{"formula": "V4GeO8", "sg": "C2/m", "xc": "ML-r2SCANh", "remark": "without LO-TO splitting", "top optical phonon [cm⁻¹]": 732}
{"formula": "Ba2ZnFe2NiAs4", "sg": "P4/nmm", "xc": "ML-r2SCAN+rVV10", "remark": "without LO-TO splitting", "top optical phonon [cm⁻¹]": 262}
{"formula": "AgHf(PO4)2", "sg": "P-1", "xc": "ML-r2SCAN+U", "remark": "without LO-TO splitting", "top optical phonon [cm⁻¹]": 1165}
{"formula": "Ba3Ni2Sb7As2", "sg": "Pmm2", "xc": "ML-r2SCAN+rVV10", "remark": "without LO-TO splitting", "top optical phonon [cm⁻¹]": 224}
{"formula": "Li3BaMnN3", "sg": "C2/m", "xc": "ML-r2SCAN meta-GGA", "remark": "without LO-TO splitting", "top optical phonon [cm⁻¹]": 785}
{"formula": "Ba4GeN3", "sg": "P63/mmc", "xc": "ML-r2SCAN meta-GGA", "remark": "without LO-TO splitting", "top optical phonon [cm⁻¹]": 605}
{"formula": "Ca5Mg2Sc4As2O10", "sg": "I4/mmm", "xc": "ML-r2SCAN meta-GGA", "remark": "without LO-TO splitting", "top optical phonon [cm⁻¹]": 734}
{"formula": "BaSrCu2O4", "sg": "Amm2", "xc": "ML-PBEsol+U", "remark": "without LO-TO splitting", "top optical phonon [cm⁻¹]": 583}
{"formula": "KLaSi(CN2)4", "sg": "P2_12_12", "xc": "ML-r2SCAN meta-GGA", "remark": "without LO-TO splitting", "top optical phonon [cm⁻¹]": 2350}
{"formula": "Cs4Ca3V4Zn7O22", "sg": "P2/c", "xc": "ML-r2SCAN meta-GGA", "remark": "without LO-TO splitting", "top optical phonon [cm⁻¹]": 907}
{"formula": "Cd4Sn3PoBi2Te9", "sg": "Cmm2", "xc": "ML-r2SCAN+rVV10", "remark": "without LO-TO splitting", "top optical phonon [cm⁻¹]": 146}
{"formula": "CrV6Al5", "sg": "Cmmm", "xc": "ML-r2SCAN meta-GGA", "remark": "without LO-TO splitting", "top optical phonon [cm⁻¹]": 378}
{"formula": "Sr3CuTa2O9", "sg": "C2/m", "xc": "ML-r2SCAN meta-GGA", "remark": "without LO-TO splitting", "top optical phonon [cm⁻¹]": 867}
{"formula": "Rb2NaAlF6", "sg": "Fm-3m", "xc": "ML-r2SCAN meta-GGA", "remark": "without LO-TO splitting", "top optical phonon [cm⁻¹]": 579}
{"formula": "Cd2Cu10Si5Hg3Au20", "sg": "P-1", "xc": "ML-r2SCAN+rVV10", "remark": "without LO-TO splitting", "top optical phonon [cm⁻¹]": 327}
{"formula": "Li2MgSn2Se4", "sg": "R-3m", "xc": "ML-r2SCAN+rVV10", "remark": "without LO-TO splitting", "top optical phonon [cm⁻¹]": 333}
{"formula": "Ti3Zn2Co4PbO14", "sg": "R3", "xc": "ML-r2SCAN+U", "remark": "without LO-TO splitting", "top optical phonon [cm⁻¹]": 725}
{"formula": "Ge19Sb4I4", "sg": "P-43n", "xc": "ML-r2SCAN0", "remark": "without LO-TO splitting", "top optical phonon [cm⁻¹]": 291}
{"formula": "Eu(H2VO2)2", "sg": "C2/c", "xc": "ML-r2SCAN+rVV10", "remark": "without LO-TO splitting", "top optical phonon [cm⁻¹]": 2328}
{"formula": "YAl3Co2B6", "sg": "P2/m", "xc": "ML-r2SCAN meta-GGA", "remark": "without LO-TO splitting", "top optical phonon [cm⁻¹]": 976}
{"formula": "Lu4Ti4Si11N14O15", "sg": "P-1", "xc": "ML-PBEsol+U", "remark": "without LO-TO splitting", "top optical phonon [cm⁻¹]": 1098}
{"formula": "BaCu8O4", "sg": "I4/m", "xc": "ML-r2SCAN meta-GGA", "remark": "without LO-TO splitting", "top optical phonon [cm⁻¹]": 627}
{"formula": "In2B", "sg": "P2_1/m", "xc": "ML-r2SCAN meta-GGA", "remark": "without LO-TO splitting", "top optical phonon [cm⁻¹]": 905}
{"formula": "Ca2ScGaTe5", "sg": "Cmc2_1", "xc": "ML-r2SCAN meta-GGA", "remark": "without LO-TO splitting", "top optical phonon [cm⁻¹]": 270}
{"formula": "AgCoPdO4", "sg": "Imma", "xc": "ML-r2SCAN+U", "remark": "without LO-TO splitting", "top optical phonon [cm⁻¹]": 638}
{"formula": "Ba7W4O19", "sg": "C2/m", "xc": "ML-r2SCANh", "remark": "without LO-TO splitting", "top optical phonon [cm⁻¹]": 891}
{"formula": "CaZrTi2O7", "sg": "P2_1/c", "xc": "ML-r2SCAN meta-GGA", "remark": "without LO-TO splitting", "top optical phonon [cm⁻¹]": 866}
{"formula": "CdGa2O2", "sg": "F-43m", "xc": "ML-r2SCAN meta-GGA", "remark": "without LO-TO splitting", "top optical phonon [cm⁻¹]": 587}
{"formula": "RbKGa2O4", "sg": "Pbca", "xc": "ML-r2SCAN meta-GGA", "remark": "without LO-TO splitting", "top optical phonon [cm⁻¹]": 797}
{"formula": "Mg2Al2Se3S2", "sg": "P-3m1", "xc": "ML-r2SCAN+rVV10", "remark": "without LO-TO splitting", "top optical phonon [cm⁻¹]": 575}
{"formula": "AgBe2AlTe4", "sg": "I-42m", "xc": "ML-r2SCAN+rVV10", "remark": "without LO-TO splitting", "top optical phonon [cm⁻¹]": 458}
{"formula": "V2Ru2SbAs", "sg": "Pm", "xc": "ML-r2SCAN meta-GGA", "remark": "without LO-TO splitting", "top optical phonon [cm⁻¹]": 286}